Properties predicted by machine learning for known or invented materials (not calculations)

Co<sub>2</sub>ZrGa intermetallic (space group Fm-3m) by ML-r2SCAN => plasma frequency 3.87 eV
Zr<sub>4</sub>HfSn<sub>5</sub> intermetallic (space group P4/mmm) by ML-r2SCAN => plasma frequency 4.60 eV
Sr<sub>3</sub>CuAg<sub>3</sub> intermetallic (space group C2/m) by ML-r2SCAN => plasma frequency 3.31 eV
HfFe2NiP (space group C2/m) by ML-r2SCAN => plasma frequency 2.37 eV
LiZr2Bi3 (space group P-4m2) by ML-r2SCAN+rVV10 => plasma frequency 3.48 eV
MgZrPt2 (space group Fm-3m) by ML-r2SCAN => plasma frequency 6.71 eV
Ba<sub>2</sub>GaGeP (space group P2<sub>1</sub>/m) by ML-r2SCAN+rVV10 => plasma frequency 0.30 eV
lanthanum tin bismuth telluride La<sub>6</sub>Sn<sub>2</sub>BiTe<sub>3</sub> (space group C2/m) by ML-r2SCAN+rVV10 => plasma frequency 2.56 eV
Ta2NbSi6 (space group C222) by ML-r2SCAN => plasma frequency 3.65 eV
Al<sub>9</sub>Zn<sub>10</sub>InAg<sub>11</sub> intermetallic (space group Amm2) by ML-r2SCAN => plasma frequency 5.50 eV
tantalum cobalt silicide Ta<sub>2</sub>CoSi (space group Amm2) by ML-r2SCAN => plasma frequency 2.82 eV
Y<sub>4</sub>Zr intermetallic (space group I4/m) by ML-r2SCAN => plasma frequency 2.50 eV